Estimated by a model fitted to DFT

According to surrogate HSE06, the 0 state of interstitial Mo in BeO (wurtzite) has a migration barrier of 1.66 eV.
At the estimated r2SCAN level, Fe atom at an interstitial site, q = +4 in ZrO2 (space group P21/c) (monoclinic) shows a long-range migration barrier of 2.72 eV.
According to ML-estimated r2SCAN, N migration by the vacancy mechanism in CdTe (space group F-43m) (zinc-blende, on Te's site, paired with a vacancy of Te, charge +3) has a diffusion barrier of 1.22 eV.
At the ML-predicted r2SCAN level, Sr_Si + V_Si complex [-4] in SiC (space group P63mc) (4H) shows an activation energy for migration of 3.99 eV.